compound  symmetry  case  method  remark  acceptor ionization energy (0/−1) [eV]
YN  Fm-3m, No. 225  substitutional S on the N site  ML-r2SCAN with HSE06 band edges  further charges may be stable  1.59
CaGa4S7  P2221  Li on Ca's site  ML-r2SCAN with HSE06 band edges  further charges may be stable  0.76
In7AlP8  F-43m  Mg on In's site  ML-r2SCAN+rVV10 with HSE06 band edges  further charges may be stable  0.05
TeS  P1, No. 1  substitutional N on the S site  ML-HSE06  further charges may be stable  0.46
BiInTe3  Cmc21, No. 36  vacancy on the Bi sublattice  ML-HSE06  further charges may be stable  0.23
Cu2MgGeSe4  I-42m, No. 121  substitutional Fe on the Mg site  ML-r2SCAN+rVV10 with HSE06 band edges  further charges may be stable  1.41
Cu2CdSiTe2S2  Fmm2, No. 42  substitutional N on the S site  ML-r2SCAN with HSE06 band edges  further charges may be stable  0.09
Zn2Si2As3P  C2  Nb on Si's site  ML-HSE06  further charges may be stable  1.25
ZnSnN2  I-42d, No. 122  substitutional Si on the N site  ML-r2SCAN with HSE06 band edges  further charges may be stable  1.26
ZnSiP2  I-42d, No. 122  substitutional Al on the Si site  ML-DD-RSH-CAM  further charges may be stable  0.03
Ca3Ag4I10  P-1, No. 2  substitutional Se on the I site  ML-HSE06  further charges may be stable  0.87
Hf3SnO8  P2, No. 3  substitutional Cl on the O site  ML-r2SCAN with HSE06 band edges  further charges may be stable  4.67
Be3MoN4  Pmn21, No. 31  native N interstitial  ML-r2SCAN with HSE06 band edges  further charges may be stable  2.40
BaMoO4  I41/a, No. 88  H interstitial defect  ML-DD-RSH-CAM  further charges may be stable  6.25
Na2Ta2WS6  Cmc21  S vacancy  ML-DD-RSH-CAM  further charges may be stable  1.28
InBN2  P213  N on B's site  ML-DD-RSH-CAM  further charges may be stable  3.15
K4ZrCr3N2O18  P-1, No. 2  substitutional Ga on the Zr site  ML-r2SCAN+rVV10 with HSE06 band edges  further charges may be stable  1.89
Ga2Te3  Cc, No. 9  substitutional Mg on the Ga site  ML-HSE06  further charges may be stable  0.05
AlSiO3  P-31m, No. 162  substitutional C on the O site  ML-r2SCAN with HSE06 band edges  further charges may be stable  2.68
BaZnSi2O6  C2/c, No. 15  substitutional N on the O site  ML-r2SCAN with HSE06 band edges  further charges may be stable  2.02
Zn2Mo3O8  C2/c, No. 15  native Mo interstitial  ML-r2SCAN with HSE06 band edges  further charges may be stable  2.18
Dy3NTe3  P21/c, No. 14  N-on-Dy antisite  ML-r2SCAN with HSE06 band edges  further charges may be stable; 4f levels left out  0.75
RbLi4SbO5  P-1  O vacancy  ML-HSE06  further charges may be stable  4.47
BaMnTaN3  Fddd, No. 70  N-on-Mn antisite  ML-HSE06  further charges may be stable  1.26
BaAu2SnS4  C2221, No. 20  substitutional Cu on the Ba site  ML-HSE06  further charges may be stable  0.03
beta-ZnC2O4  -  substitutional N on the O site  ML-HSE06  further charges may be stable  1.93
Ca2ZrO4  Pbam, No. 55  substitutional Dy on the Zr site  ML-r2SCAN with HSE06 band edges  further charges may be stable; 4f levels left out  0.99
AgGaTe2  I-42d, No. 122  substitutional N on the Te site  ML-HSE06  further charges may be stable  0.03
Ag2GaBTe4  I-4, No. 82  vacancy on the Ag sublattice  ML-DD-RSH-CAM  further charges may be stable  0.03
K2Pd3Se4  Fddd, No. 70  Pd-on-K antisite  ML-r2SCAN+rVV10 with HSE06 band edges  further charges may be stable  0.73
BiSb3Te6  Cm  N on Te's site  ML-r2SCAN+rVV10 with HSE06 band edges  further charges may be stable  0.00
elpasolite Cs2NaErCl6  -  substitutional Ce on the Na site  ML-HSE06  further charges may be stable; 4f levels left out  6.60